Estimates, from a fitted model

For each compound: ML-estimated bulk modulus [gigapascals]; ML-estimated characteristic Debye temperature [kelvins]; ML-estimated Young's modulus [GPa]; ML-estimated indentation hardness [HV]; ML-estimated volume per atom V₀ [Å³ per atom]
Ta3Os: 270, 320, 315, 936, 16.9
Ca2ErAl3O8 (Pn-3m, no. 224): 110, 530, 135, 868, 13.4
Sb2Pd3S8: 24, 200, 35.7, 178, 22
PtCd2: 100, 200, 79, 257, 21
Mn(ClO3)2: 15, 240, 26.3, 190, 15.4
Mo6NiCl15: 24, 190, 28.2, 213, 23
NbZn (Pm-3m, no. 221): 140, 380, 191, 363, 16.1
CrNbS4: 49, 310, 78, 392, 18.3
Al0.98B0.02N: 220, 960, 326, 1899, 10.3
Ni2Mo3O0.71N0.29: 310, 480, 319, 1103, 12.5
Ti85Pt15: 140, 360, 158, 512, 16.6
Mn0.7Fe0.3Au2: 130, 200, 107, 217, 16.1
Cs2SeBr6: 14, 130, 18.1, 78, 34
Fe(ClO3)2: 20, 260, 32.2, 208, 14.7
YFeMo: 120, 290, 113, 571, 18.2
Rh0.2Cr0.8HgF6: 26, 210, 33.3, 236, 13.8
Mn3Ag11 (C2/m, no. 12): 90, 220, 86, 149, 17.0
SrLu6Ta2RuO17: 160, 390, 201, 1158, 12.5
Ce4Co2In0.986C0.4Ge3.6: 79, 250, 111, 512, 21
KZnBr3: 14, 140, 18.3, 49.5, 31
BaPdO3: 90, 290, 81, 524, 14.5
Gd0.94La0.06Ni0.72Bi1.91: 71, 180, 77, 207, 25
RbBi(GeO3)2: 51, 300, 74, 447, 16.2